Estimates, from a fitted model

BeGa₂O₄ features an ML-estimated linear thermal expansion coefficient of 10.5 ppm/K.
DySb₁₃ features an ML-estimated linear thermal expansion coefficient of 11.5 ppm/K.